Values estimated by a neural network for known or invented materials (not simulated directly)

Calculations on LaLi₆As₃ (P2/c) with ML-HSEsol yield a static permittivity of 21.6. Calculations on FeBaO₂ (P3₁21) with ML-r2SCAN+rVV10 yield a static permittivity of 13.9. With ML-r2SCAN and r2SCAN+rVV10, we obtain for Cs2LuScS4 (P21/c) a static permittivity of 11.6. Calculations on Be₃Cs₂S₄ (Ibam) with ML-r2SCANh yield a static permittivity of 7.4. With ML-r2SCAN and r2SCAN+rVV10, we obtain for TlBa₃₅Te₂₈P₁₅ (P1̄) a static permittivity of 14.7. With ML-r2SCAN and r2SCAN+rVV10, we obtain for ordered Al₀.₅Ga₁.₅Sn₀.₅Ge₁.₅Se₅ (P6̄) a static permittivity of 15.2. Calculations on Sc₂SeS₂ (Fddd) with ML-r2SCAN and r2SCAN+rVV10 yield a static permittivity of 19.1. With ML-r²SCAN, we obtain for RuAg₃F₇ (Cm) a static permittivity of 9.2. Calculations on pseudobrookite-type cobalt dititanate with ML-r2SCAN+U and HSE06 yield a static permittivity of 21.5. Calculations on La₂S₃ (lanthanum sulfide) (Pc) with ML-r²SCAN yield a static permittivity of 21.6. With ML-r2SCAN and HSE06, we obtain for TeF₆ (tellurium hexafluoride) (R3̄) a static permittivity of 3.94. Calculations on In₅Sc₂NaBr₁₄ (P2₁2₁2₁) with ML-r2SCAN and r2SCAN+rVV10 yield a static permittivity of 20.3. With ML-r²SCAN, we obtain for CoTi₃MgCa₃N₃O₉ (P2) a static permittivity of 27.3. Calculations on Zn₂SnO₄ (zinc orthostannate) (Imma) with ML-r²SCAN yield a static permittivity of 11.2. With ML-r2SCAN and r2SCAN+rVV10, we obtain for VMoOF₉ (P2₁/c) a static permittivity of 5.07. With ML-r2SCAN and r2SCAN+rVV10, we obtain for In₅KS₇ (P2₁/m) a static permittivity of 21.0.